formula  symmetry  system  theory  result
Ni$_{5}$O$_{13}$Sr$_{3}$  P$\bar{6}$2m  temp. 300 K  ML-r2SCAN+U  4ph percentage of the scattering rate of heat-carrying modes 4.7
GaSe$_{8}$Ta$_{4}$  R$\bar{3}$m  -  ML-r2SCAN meta-GGA  largest principal plasma frequency 2.7 eV